Neural-network predictions for materials that may not exist (not simulated directly):

ML-r²SCAN run on amorphous SiO2/HfO2 gate stack with 75% Nb–25% Ta oxide dipole layer (remark: a learned potential made the glass; this method failed a lab check; the HfO2 is largely crystalline) finished: gate threshold voltage shift = -0.232 V
ML-r²SCAN run on amorphous SiO2/HfO2 gate stack with 75% Mg–25% Y oxide dipole layer (remark: a learned potential made the glass; this method failed a lab check; the HfO2 is largely crystalline) finished: gate threshold voltage shift = -0.366 V
ML-r²SCAN run on amorphous SiO2/HfO2 gate stack with 50% Bi–50% U oxide dipole layer (remark: a learned potential made the glass; this method failed a lab check; the HfO2 is largely crystalline) finished: gate threshold voltage shift = -0.387 V
ML-r²SCAN run on amorphous SiO2/HfO2 with an oxide layer of 50% Nd and 50% Ta (remark: a learned potential made the glass; this method failed a lab check; the HfO2 is largely crystalline) finished: gate threshold voltage shift = -0.300 V
ML-r²SCAN run on amorphous SiO2/HfO2 gate stack with 75% Zr–25% Te oxide dipole layer (remark: a learned potential made the glass; this method failed a lab check; the HfO2 is largely crystalline) finished: gate threshold voltage shift = -0.308 V
ML-r²SCAN run on amorphous SiO2/HfO2 gate stack with 75% P–25% Ho oxide dipole layer (remark: a learned potential made the glass; this method failed a lab check; the HfO2 is largely crystalline) finished: gate threshold voltage shift = -0.399 V
ML-r²SCAN run on amorphous SiO2/HfO2 with an oxide layer of 50% Li and 50% Ho (remark: a learned potential made the glass; this method failed a lab check; the HfO2 is largely crystalline) finished: gate threshold voltage shift = -0.658 V
ML-r²SCAN run on amorphous SiO2/HfO2 with an oxide layer of 50% Na and 50% W (remark: a learned potential made the glass; this method failed a lab check; the HfO2 is largely crystalline) finished: gate threshold voltage shift = -1.008 V
ML-r²SCAN run on amorphous SiO2/HfO2 gate stack with 50% Be–50% Yb oxide dipole layer (remark: a learned potential made the glass; this method failed a lab check; the HfO2 is largely crystalline) finished: gate threshold voltage shift = -0.139 V
ML-r²SCAN run on amorphous SiO2/HfO2 gate stack with 50% Ga–50% Sr oxide dipole layer (remark: a learned potential made the glass; this method failed a lab check; the HfO2 is largely crystalline) finished: gate threshold voltage shift = -0.619 V
ML-r²SCAN run on amorphous SiO2/HfO2 gate stack with 75% Rb–25% Sm oxide dipole layer (remark: a learned potential made the glass; this method failed a lab check; the HfO2 is largely crystalline) finished: gate threshold voltage shift = -1.745 V
ML-r²SCAN run on amorphous SiO2/HfO2 gate stack with 75% Po–25% Nd oxide dipole layer (remark: a learned potential made the glass; this method failed a lab check; the HfO2 is largely crystalline) finished: gate threshold voltage shift = -0.797 V
ML-r²SCAN run on amorphous SiO2/HfO2 gate stack with 75% Ga–25% Al oxide dipole layer (remark: a learned potential made the glass; this method failed a lab check; the HfO2 is largely crystalline) finished: gate threshold voltage shift = 0.151 V
ML-r²SCAN run on amorphous SiO2/HfO2 gate stack with 75% Sr–25% B oxide dipole layer (remark: a learned potential made the glass; this method failed a lab check; the HfO2 is largely crystalline) finished: gate threshold voltage shift = -0.986 V
ML-r²SCAN run on amorphous SiO2/HfO2 gate stack with 50% Mo–50% Ga oxide dipole layer (remark: a learned potential made the glass; this method failed a lab check; the HfO2 is largely crystalline) finished: gate threshold voltage shift = -0.017 V
ML-r²SCAN run on amorphous SiO2/HfO2 gate stack with 75% Ta–25% Li oxide dipole layer (remark: a learned potential made the glass; this method failed a lab check; the HfO2 is largely crystalline) finished: gate threshold voltage shift = -0.488 V